Calculated results with some random noise added

[approximate DFT-HSE06] rutile GeO2 in P42/mnm, Ga on Ge's site next to N on O's site: complex binding energy (Ga(Ge) (q = -1) + N(O) (q = 0) → (Ga(Ge)-N(O)) (q = -1), positive = bound) = -0.77 eV
[approximate DFT-HSE06] 4H-SiC, fluorine–oxygen defect pair (F(i)–O(i)): complex binding energy (F(i) (q = +1) + O(i) (q = 0) → (F(i)-O(i)) (q = +1), positive = bound) = 1.49 eV
[approximate DFT-HSE06] wurtzite GaN, beryllium–phosphorus defect pair (Be(Ga)–P(N)) (remark: Be_Ga–P_N can rearrange into a lower defect): transition level ε(0/1+) measured from the VBM = 0.77 eV
[approximate DFT-HSE06] α-quartz SiO2 in P3_221, No. 154, migration of the zirconium interstitial, charge state +2, unpaired electrons: 2: E_mig along [0 0 1] = 0.47 eV